{"compound": "Zr-doped La2O3 glass (21 cation % Zr)", "method": "ML-r²SCAN with HSE06's shift", "remark": "a learned potential made the glass; this method failed a lab check", "predicted Tauc gap [eV]": 5.05}
{"compound": "Zr17.6Hf11La10.6O36.5N24.3 glass", "method": "ML-r²SCAN with HSE06's shift", "remark": "a learned potential made the glass; this method failed a lab check", "predicted Tauc gap [eV]": 3.25}
{"compound": "amorphous Zr68Al32 oxynitride with 47% N", "method": "ML-r²SCAN with HSE06's shift", "remark": "a learned potential made the glass; this method failed a lab check", "predicted Tauc gap [eV]": 3.27}
{"compound": "amorphous Cu69Nb31 oxide", "method": "ML-r²SCAN with HSE06's shift", "remark": "a learned potential made the glass; this method failed a lab check", "predicted Tauc gap [eV]": 3.65}
{"compound": "amorphous Si58Ca17Zn13P12 oxide", "method": "ML-r²SCAN with HSE06's shift", "remark": "a learned potential made the glass; this method failed a lab check", "predicted Tauc gap [eV]": 5.94}
{"compound": "scandium-arsenic-selenium glass (6 at.% Sc, 28 at.% As and 66 at.% Se)", "method": "ML-r²SCAN with HSE06's shift", "remark": "a learned potential made the glass; this method failed a lab check", "predicted Tauc gap [eV]": 1.59}
{"compound": "amorphous Zr76Hf18Ta6 oxide", "method": "ML-r²SCAN with HSE06's shift", "remark": "a learned potential made the glass; this method failed a lab check", "predicted Tauc gap [eV]": 5.02}
{"compound": "amorphous Hf50Zr38Y12 oxide", "method": "ML-r²SCAN with HSE06's shift", "remark": "a learned potential made the glass; this method failed a lab check", "predicted Tauc gap [eV]": 5.25}
{"compound": "Mg-Hf-Lu-O glass (cation ratio Mg:Hf:Lu = 45:39:16)", "method": "ML-r²SCAN with HSE06's shift", "remark": "a learned potential made the glass; this method failed a lab check", "predicted Tauc gap [eV]": 5.44}
{"compound": "amorphous Sb78Hf22 oxide", "method": "ML-r²SCAN with HSE06's shift", "remark": "a learned potential made the glass; this method failed a lab check", "predicted Tauc gap [eV]": 3.29}
{"compound": "Al40.8Hf4O27N28.1 glass", "method": "ML-r²SCAN with HSE06's shift", "remark": "a learned potential made the glass; this method failed a lab check", "predicted Tauc gap [eV]": 4.16}
{"compound": "Si28.9Ge9.1O34.1N27.9 glass", "method": "ML-r²SCAN with HSE06's shift", "remark": "a learned potential made the glass; this method failed a lab check", "predicted Tauc gap [eV]": 4.41}
{"compound": "Si20.1La15.1Al2.6O52.8N9.3 glass", "method": "ML-r²SCAN with HSE06's shift", "remark": "a learned potential made the glass; this method failed a lab check", "predicted Tauc gap [eV]": 5.10}
{"compound": "amorphous Ge33As13Sb13Se41", "method": "ML-r²SCAN with HSE06's shift", "remark": "a learned potential made the glass; this method failed a lab check", "predicted Tauc gap [eV]": 0.78}
{"compound": "germanium-arsenic-selenium glass (6 at.% Ge, 9 at.% As and 85 at.% Se)", "method": "ML-r²SCAN with HSE06's shift", "remark": "a learned potential made the glass; this method failed a lab check", "predicted Tauc gap [eV]": 1.56}
{"compound": "amorphous Si78La9Ba9K4 oxide", "method": "ML-r²SCAN with HSE06's shift", "remark": "a learned potential made the glass; this method failed a lab check", "predicted Tauc gap [eV]": 6.54}